README: all listed values are machine-learned estimates of what the stated method would give and should not be cited as calculations or measurements. Some random noise has been added.

If ML-predicted r2SCAN+rVV10 is used for an overlayer of Re(0001) on MoSi2(001) (molybdenum disilicide type) with a sheet density of 7.0e14 sulfur atoms per cm² at the buried interface (remark: this method has passed no lab check, and failed one on pairs that react), the resulting relaxed separation work is about 0.91 J/m2.
Evaluating the film-substrate work of separation (including relaxation, with the impurity remaining on the surface where it is more stable) for Ag(111) bonded to TiSi2(001) (C49 structure) with 10.5 atoms of oxygen per square nanometre in between (remark: not checked against measurements) with ML-predicted DFT (r2SCAN) gives 0.2 J/m2.
The ML-predicted DFT (r2SCAN) value of the interface segregation energy (lowest-energy interface site minus semiconductor bulk site) for the Cu_i defect at the Si(001) face beneath a layer of a-Y0.6B0.4O1.5 (remark: an idealized interface; a learned potential made the glass) is -0.28 eV.
Method: ML-predicted r2SCAN+rVV10; property: work of adhesion (energy per area to part the interface into relaxed surfaces, leaving the impurity where the energy is lower); structure: the Cr(110)-on-HfO2(111) (baddeleyite structure) interface carrying 1.0e15 nitrogen atoms per square centimetre (remark: this method failed a lab check: a work of adhesion's change between two substrates); value: 1.3 J/m2.
With exchange and correlation described by ML-predicted DFT (r2SCAN), the solute segregation energy (energy with the dopant at its preferred interface site less that with it in the semiconductor) for interstitial zinc at the Si(110) face beneath a layer of Os (hcp) (remark: an idealized interface) is about -1.86 eV.
The complex binding energy (neutral defects, positive means attraction) for Co on Si's site next to Ga on Si's site in zinc-blende SiGe (F-43m, an ordered alloy), according to ML-predicted hybrid DFT (HSE06), is 0.4 eV.
For reference, the ML-predicted hybrid DFT (HSE06) binding energy (positive if they attract) (between neutral defects) for the hydrogen-silver pair (H_i–Ag_Ge) in zinc-blende Si0.5Ge0.5 (F-43m, modeled as an ordered alloy) is 1.80 eV.
With ML-predicted r2SCAN+rVV10, the relaxed film-substrate work of separation for the interface between In(101) and TaN-terminated Ta2N(-12-11) (ε-Fe2N type) containing an amount of sulfur equivalent to 0.45 ML (remark: this method has passed no lab check, and failed one on pairs that react) is 0.6 J/m2.
Within the ML-predicted DFT (r2SCAN) approximation, the work of separation for a film of Rh(001) on HfO2(001) (tetragonal zirconia structure) with boron at an areal density of 12.6 nm^-2 at the interface (remark: not checked against measurements) takes the value about 1.35 J/m2.
Density functional theory with ML-predicted r2SCAN+rVV10 puts the relaxed separation work for the Au(001)/MoO2(010) (tugarinovite type) boundary decorated with a sheet density of 9.9e14 magnesium atoms per cm² (remark: this method has passed no lab check, and failed one on pairs that react) at 2.2 J/m2.
Density functional theory with ML-predicted hybrid DFT (HSE06) puts the association energy for neutral defects (positive means attraction) for molybdenum incorporated on the titanium sublattice complexed with tungsten at an interstitial site in rutile (titanium(IV) oxide) at 2.6 eV.
